Within ML-r2SCAN meta-GGA, amorphous Se75Y15Ca10 oxynitride with 39% N (remark: a learned potential made the glass) is found to have a static dielectric constant of 11.
Within ML-r2SCAN+rVV10, C18H12Br2 (P21/c) is found to have a hole mass of 4 mₑ.
Ta(100) [Im-3m] deposited on SrGeO<sub>3</sub>(10-1) [C2/c] was studied in ML-r2SCAN+rVV10 with HSE06 band edges (remark: this method failed a lab check), where its n-SBH equals 0.7 eV.
tetragonal In<sub>4</sub>Pd<sub>3</sub>Ru (P4/mmm) was studied in ML-r2SCAN meta-GGA, where its estimated bandgap equals 0.0 eV.